| Formula | Symmetry | Case | Functional | γ$_{surf}$ [J m-2] |
|---|---|---|---|---|
| Zr9Mn3Zn3Pt13 | C2/m | (105) surface | ML-DFT-r2SCAN | 1.78 |